A fitted model's guesses for materials that may not exist (not first-principles results)

According to ML-r²SCAN, a Pd3Hf/amorphous Al2O3 gate stack (remark: a learned potential made the glass) has a work per unit area to separate the interface without relaxation of 1.5 J m⁻².
According to ML-r²SCAN, a largely disordered WZr/amorphous HfSiO4 gate stack, interfacial oxygen 7 nm⁻² (remark: a learned potential made the glass) has a work per unit area to separate the interface without relaxation of 2.1 J m⁻².
At the ML-r²SCAN level, a crystalline Y/amorphous ZrO2 gate stack (remark: a learned potential made the glass) shows a work per unit area to separate the interface without relaxation of 5.0 J m⁻².
According to ML-r²SCAN, CoCa on amorphous ZrO2 (remark: a learned potential made the glass) has a work per unit area to separate the interface without relaxation of 2.8 J m⁻².